Cs3Al3In4O12 (C2/m) | ML-r2SCAN meta-GGA | predicted band gap: 3.03 eV
Sr3ZrV4S5O10 (I4/mcm) | ML-r2SCAN+rVV10 | shear modulus: 35.2 GPa
amorphous Zn–Ti–As (68 at.% Zn, 16 at.% Ti and 16 at.% As) | ML-r2SCAN with HSE06's shift (remark: a learned potential made the glass; this method failed a lab check) | predicted Tauc gap: 2.24 eV
indium arsenide–MgSe0.0625Te0.9375 heterointerface, (001) orientation, at the in-plane lattice constant of InP | ML-HSE06 with spin–orbit coupling (remark: this method failed a lab check) | electron barrier from the first layer into the second: 1.44 eV
distrontium silicide (100) [Pnma]/yttrium indium oxide (10-10) [P63cm] | ML-r2SCAN+rVV10 with HSE06 band edges | valence offset (film less substrate): 3.34 eV
Hf4NbC5 (310) (I4/m) | ML-RPBE | adsorption energy of CH3 by RPBE: 0.74 eV
Ba3Rh2F12 (Pn-3m), Va_F | ML-DD-RSH-CAM (remark: further charges may be stable) | transition level above valence band (+1/0): 4.08 eV
TaWS4 (122) (Amm2) | ML-r2SCAN+rVV10 | surface energy: 0.68 J/m²